# Learned estimates of DFT results for known or invented materials (not simulated directly)

Ag2HgGeSSe3 [Cm, monoclinic]; ML-r2SCAN+rVV10; bulk over shear modulus 3.8
Ba11W3O18 [P321]; ML-r²SCAN; volume 18 Å³ per atom
Sr5Ti2Cu2Ge2P8 [P-3m1, trigonal]; ML-r²SCAN; vibrational free energy (298 K) -13 meV/atom
Sr4Mg3Ga16Cu21 [P4/nmm]; ML-r²SCAN; interband ε2 (1.5 eV) 19